Estimated by a model fitted to DFT

Crystal	Method	Work of interfacial separation [J m-2]
Ibam Ti6Ge5(110) on Pm-3m LaZn(110)	ML-r2SCAN+rVV10	2.49